Surrogate-model predictions

wurtzite gallium(III) nitride, F interstitial paired with a vanadium interstitial by ML-predicted HSE06 (remark: shallow levels aren't counted) -> (+1/0) charge transition level above the VBM 2.56 eV
2H-molybdenum(IV) sulfide (space group P63/mmc), (Cu_i–K_i) defect complex by ML-predicted HSE06 (remark: shallow levels aren't counted) -> (+2/+1) charge transition level above the VBM 0.85 eV
alpha-quartz germanium oxide (space group P3121), (V_Ge–Ni_i) defect complex by surrogate HSE06 (remark: shallow levels aren't counted) -> (+1/0) charge transition level above the VBM 2.06 eV
α-Al2O3 (space group R-3c), Mo on Al's site next to P on O's site by ML-HSE06 (remark: shallow levels aren't counted) -> (+8/+6) charge transition level above the VBM 0.01 eV
α-quartz SiO2 (space group P3221), Li on Si's site next to Te on O's site by ML-estimated HSE06 (remark: shallow levels aren't counted) -> (+1/0) charge transition level above the VBM 3.11 eV
CuAu-I ordered InGaAs2 (space group P-4m2), (Zn_In–Cr_i) defect complex, atomically ordered alloy by estimated HSE06 (remark: shallow levels aren't counted) -> (+1/0) charge transition level above the VBM 0.44 eV
2H-aluminum nitride, (In_Al–Y_Al) defect complex by surrogate HSE06 (remark: shallow levels aren't counted) -> (+1/0) charge transition level above the VBM 0.13 eV
monoclinic HfO2 (space group P21/c), Ca on Hf's site next to Re on Hf's site by ML-HSE06 (remark: shallow levels aren't counted) -> (+3/+1) charge transition level above the VBM 0.5 eV
diamond cubic silicon, F interstitial paired with a vanadium interstitial by ML-HSE06 (remark: shallow levels aren't counted) -> (+2/+1) charge transition level above the VBM 0.05 eV
romarchite (stannous oxide), (Fe_i–H_i) defect complex by estimated HSE06 (remark: shallow levels aren't counted) -> (+3/+1) charge transition level above the VBM 0.23 eV
diamond-cubic germanium, (B_Ge–Be_i) defect complex by ML-HSE06 (remark: shallow levels aren't counted) -> (+1/-1) charge transition level above the VBM 0.56 eV
h-boron nitride (space group P63/mmc), (B_N–Sn_B) defect complex by ML-HSE06 (remark: shallow levels aren't counted) -> (+3/+1) charge transition level above the VBM 0.17 eV
beta-Ga2O3 (space group C2/m), Mo on Ga's site next to interstitial Cu by estimated HSE06 (remark: shallow levels aren't counted) -> (+3/+2) charge transition level above the VBM 1.61 eV
zircon (ZrSiO4), (Cl_O–Ti_Zr) defect complex by ML-HSE06 (remark: shallow levels aren't counted) -> (-1/-2) charge transition level above the VBM 6.19 eV
diamond (carbon), (N_C–Ni_i) defect complex by ML-estimated HSE06 (remark: shallow levels aren't counted) -> (-1/-2) charge transition level above the VBM 5.28 eV
beta-silicon nitride, (Br_N–H_i) defect complex by surrogate HSE06 (remark: shallow levels aren't counted) -> (+3/+1) charge transition level above the VBM 1.58 eV